Task: estimate the ML-r2SCAN+rVV10 result for a cubic germanium telluride (110)/rhombohedral NaErS2(10-14) stack (remark: this method failed a lab check).
Answer: work of interfacial separation 0.41 J/m^2

Q: What does ML-r2SCAN with hybrid band edges give for the 1L molybdenum diselenide/a-P0.7Ta0.3O2.5 interface (remark: a learned potential made the glass; this method failed a lab check)?
A: The conduction band offset (CBO, P0.7Ta0.3O2.5 minus MoSe2) is 0.89 eV.

Task: estimate the ML-r2SCAN result for amorphous Zr68B20Si12 (remark: a learned potential made the glass).
Answer: ΔEf -0.32 eV atom⁻¹

Q: What does ML-r2SCAN+rVV10 give for K2MgSiTe4 in I-42m?
A: The bulk modulus is 22.3 GPa.